Approximate values from a learned model for known or invented materials:

Crystal  Method  Remark  Work of separation [J/m²]
two-layer PtNb$_{2}$  ML-r2SCAN+rVV10  this method failed a lab check  0.41
bilayer TiBr3  ML-r2SCAN+rVV10  this method failed a lab check  0.19